Machine-learned estimates follow: all values approximate what the named method would give, and none is a calculation or measurement. Some random noise has been added.

We consider the interface between Ti(0001) and ScN(001) containing 6.9 atoms of H per square nanometre (remark: this method failed its lab check), for which the ML-estimated r2SCAN+rVV10 impurity-modified work of separation is 2.9 J/m².
ML-estimated HSE06 binding energy for neutral pair from neutral constituents (> 0 is attractive) for a substitutional vanadium impurity at the Ga site adjacent to a substitutional Y impurity at the Ga site in monoclinic gallium oxide: 0.8 eV.
The ML-estimated HSE06 value of the capture energy (drop in energy on adding one neutral interstitial to the neutral cluster) for the vacancy-centred As3V cluster in silicon (Si) with Mo at an interstitial site attached is 2.34 eV.
For the segregation energy (final minus initial energy as the dopant leaves the semiconductor interior for the best interface site) for a single S interstitial at an interface site in the Yb (fcc)/Si(110) stack (remark: an idealized interface), the ML-estimated r2SCAN value is -4.93 eV.
For a nickel dopant on a copper site complexed with the ruthenium interstitial (Ni_{Cu}–Ru_{i}) in cuprite (Cu2O), the binding energy E_b (isolated defects minus complex) for neutral pair from neutral constituents expected from ML-estimated HSE06 is 1.47 eV.
For Na(110) on SrF2(111) with 8.3e14 S atoms per square centimetre between them (remark: this method failed a lab check: a work of adhesion's change between two substrates), ML-estimated r2SCAN+rVV10 gives the work of separation (relaxed, with the impurity staying on whichever surface gives the lower energy) as 0.4 J/m².
With exchange and correlation described by ML-estimated r2SCAN, the segregation energy per dopant atom for an interface between ScGe (CrB type) and Si(100) containing one Bi atom in place of a host Si atom (remark: an idealized interface) is -1.51 eV.
If you need the interfacial segregation energy (energy at the preferred interface site, taking the semiconductor interior as zero) for the a-Zr0.7La0.3O1.85/Si(100) heterointerface hosting Sn substituting for Si (remark: an idealized interface; a learned potential made the glass), ML-estimated r2SCAN gives 0.0 eV.
As for the Na–Al complex (Naᵢ–Al_W) in tungstenite (tungsten disulphide) (P6₃/mmc), the binding energy for neutral defects (positive = bound) with ML-estimated HSE06 comes out at 1.4 eV.
The ML-estimated r2SCAN result for the work of separation after relaxation of the Os(0001)/B-terminated NbB2(0001) interface with an amount of F equivalent to 1/4 ML (remark: not checked against measurements) is 0.9 J/m².
